# Machine-learning estimates for known or invented materials

The neutral Mg vacancy in Mg2 O4 Zr1 (space group Fd-3m, #227) (Mg-rich limit) was studied in ML-r2SCAN, where its defect formation energy equals 9.93 eV. The neutral Co vacancy in Au2 Co3 Cu4 (space group I4/mmm, #139) (Co-rich limit) was studied in ML-r2SCAN, where its defect formation energy equals 0.99 eV.